# Learned estimates of DFT results for real and hypothetical materials (not first-principles results)

Formula & Symmetry & Method & Electronic polarisability [Å³ per formula unit] \\
\hline
Sc$_6$Ga$_6$FeN$_{13}$ & Pm & ML-r2SCAN & 41.8 \\
Ba$_2$Si$_5$N$_8$ & Pmn2$_1$ & ML-HSE06 & 23.9 \\
RbP$_2$ & Pna2$_1$ & ML-r2SCAN & 12.6 \\
Ga$_3$TiO$_6$ & P-1 & ML-r2SCAN+U and HSE06 & 13.3 \\